Surrogate-model predictions

We ran surrogate r2SCAN on K migration by the vacancy mechanism in Nb (Im-3m) (bcc, on Nb's site, paired with a vacancy of Nb) and found that its rate-limiting migration barrier is 1.44 eV. When vacancy-assisted Ti on C sites (with V_C), q = +2 in SiC (F-43m) (3C) is calculated with ML-predicted HSE06, the migration barrier is 5.84 eV. When interstitially diffusing N, q = -1 in In2O3 (bixbyite) is calculated with ML-predicted r2SCAN, the kinetic barrier to long-range diffusion is 1.78 eV. When Br migration by the interstitial mechanism in GeO2 (P42/mnm) (rutile, charge +3) is calculated with estimated r2SCAN, the migration barrier is 1.36 eV.